All results below come from a machine-learned surrogate that estimates what the named method would give; none is a calculation or measurement. Some random noise has been added.

The ML-predicted r2SCAN functional places the interface segregation energy for the TaRh3/SiGe(100) heterointerface hosting an extra gold atom between lattice sites (remark: an idealized interface) at -1.3 eV.
For an interface between a-Ta0.7Ga0.3O2.2 and Si(100) containing the Al_Si substitutional defect (remark: an idealized interface; a learned potential made the glass), we find the ML-predicted r2SCAN segregation energy (energy change on moving the dopant from inside the semiconductor to its most stable interface site) to be -1.26 eV.
For a single hydrogen interstitial at the plane of contact between Y2Au and SiGe(110) (remark: an idealized interface), the solute segregation energy (energy with the dopant at its preferred interface site less that with it in the semiconductor) at the ML-predicted r2SCAN level of theory is about -2.4 eV.
ML-predicted r2SCAN predicts the segregation energy (minimum dopant energy over interface sites minus its energy within the semiconductor) for the PtGe2/Ge(111) heterointerface hosting the Ni_i defect (remark: an idealized interface) to be about -1.3 eV.
According to ML-predicted r2SCAN, the segregation energy (best interface site versus semiconductor bulk, negative values favour pile-up) for a single molybdenum interstitial at the plane of contact between RuO2 and Si(110) (remark: an idealized interface) equals 0.2 eV.
If ML-predicted r2SCAN is used for the Ag_i defect at the Er5Si3/Ge(111) interface (remark: an idealized interface), the resulting segregation energy per atom (most stable interface position minus a position inside the semiconductor) is about -2.4 eV.
